Machine-learning estimates, not calculations

surrogate r2SCAN+rVV10 run on B2 TbMg(100) with a tetragonal Ba2Nb5O9(001) overlayer finished: work of separation = 2.49 J/m²
surrogate r2SCAN+rVV10 run on perovskite CaSnO3(100) with an orthorhombic CsS(011) overlayer finished: work of separation = 0.51 J/m²
surrogate r2SCAN+rVV10 run on rhombohedral B6As(0001) with a tetragonal Cu2ZnGeSe4(101) overlayer finished: work of separation = 2.16 J/m²
surrogate r2SCAN+rVV10 run on B1 KI(100) with a tetragonal Hf3Te2(001) overlayer (remark: this method failed a lab check: work of separation) finished: work of separation = 0.2 J/m²
surrogate r2SCAN+rVV10 run on orthorhombic Fe3Al2Si4(010) with an α-Pt2Si(101) overlayer finished: work of separation = 2.91 J/m²
surrogate r2SCAN+rVV10 run on tetragonal BaSrTi2O6(110) [perovskite (100)] with a tetragonal ZrS(001) overlayer (remark: this method failed a lab check: work of separation) finished: work of separation = 0.77 J/m²
surrogate r2SCAN+rVV10 run on P63/mmc MoTe2(0001) on Pnma Mg2SiO4(100) finished: work of separation = 0.42 J/m²
surrogate r2SCAN+rVV10 run on rhombohedral CuFeO2(01-12) with a bcc Cr(110) overlayer (remark: this method failed a lab check: work of separation) finished: work of separation = 2.18 J/m²